Surrogate-model predictions:

an ML model of a learned potential run on amorphous Sb68Al16Y16 oxide finished: density = 4.46 g/cm³
an ML model of a learned potential run on amorphous As17Si15Te50Se18 finished: density = 4.60 g/cm³